{"formula": "CsInAs2", "sg": "P21", "case": "temperature: 300", "xc": "ML-r²SCAN", "mean lattice thermal conductivity with one isotope of each element at 300 K by the Boltzmann equation in r2SCAN [W/(m K)]": 1.0}
{"formula": "MnSb2Se2S2", "sg": "F-43m", "case": "at 300 K", "xc": "ML-r²SCAN", "isotopically pure lattice thermal conductivity [W/(m K)]": 1.3}
{"formula": "NaSi2N3", "sg": "P3_1, no. 144", "case": "at 300 K", "xc": "ML-r²SCAN", "isotopically pure lattice thermal conductivity [W/(m K)]": 26}
{"formula": "Zn2SnS4", "sg": "I-42m, no. 121", "xc": "ML-r2SCAN+rVV10", "mean lattice thermal conductivity with one isotope of each element at 300 K by the Boltzmann equation in r2SCAN [W/(m K)]": 11}
{"formula": "PtO(SO4)", "sg": "P2_1/c, no. 14", "xc": "ML-r²SCAN", "mean lattice thermal conductivity with one isotope of each element at 300 K by the Boltzmann equation in r2SCAN [W/(m K)]": 6}
{"formula": "LuAl2Sb3O12", "sg": "I4_1md, no. 109", "xc": "ML-r²SCAN", "mean lattice thermal conductivity with one isotope of each element at 300 K by the Boltzmann equation in r2SCAN [W/(m K)]": 11}
{"formula": "CaTi(CO3)2", "sg": "R-3, no. 148", "xc": "ML-r2SCAN+rVV10", "mean lattice thermal conductivity with one isotope of each element at 300 K by the Boltzmann equation in r2SCAN [W/(m K)]": 6}
{"formula": "manganese thiogallate", "sg": "I-42m, no. 121", "case": "at 300 K", "xc": "ML-r²SCAN", "isotopically pure lattice thermal conductivity [W/(m K)]": 16}
{"formula": "SrNi2(PO4)2", "sg": "R-3, no. 148", "case": "at 300 K", "xc": "ML-r2SCAN+U", "isotopically pure lattice thermal conductivity [W/(m K)]": 2.6}
{"formula": "LaV3O6", "sg": "Pm, no. 6", "case": "at 300 K", "xc": "ML-r²SCAN", "isotopically pure lattice thermal conductivity [W/(m K)]": 6}
{"formula": "Ba2ErSbO6", "sg": "C2/m, no. 12", "case": "at 300 K", "xc": "ML-r2SCAN+U", "isotopically pure lattice thermal conductivity [W/(m K)]": 2.3}
{"formula": "LiCa2Y2AsS4", "sg": "C2/m, no. 12", "case": "temperature: 300", "xc": "ML-r²SCAN", "mean lattice thermal conductivity with one isotope of each element at 300 K by the Boltzmann equation in r2SCAN [W/(m K)]": 5}
{"formula": "La2Sc4Al3Ag3Se15", "sg": "P-1, no. 2", "case": "at 300 K", "xc": "ML-r2SCAN+rVV10", "isotopically pure lattice thermal conductivity [W/(m K)]": 0.7}
{"formula": "Tl4Sb2S9", "sg": "P-3c1", "case": "at 300 K", "xc": "ML-r²SCAN", "isotopically pure lattice thermal conductivity [W/(m K)]": 0.6}
{"formula": "Ac3CuSiSe7", "sg": "P6_3, no. 173", "case": "at 300 K", "xc": "ML-r²SCAN", "isotopically pure lattice thermal conductivity [W/(m K)]": 1.6}
{"formula": "Ba2SnTeSe2", "sg": "Pnma, no. 62", "case": "at 300 K", "xc": "ML-r2SCAN+rVV10", "isotopically pure lattice thermal conductivity [W/(m K)]": 1.1}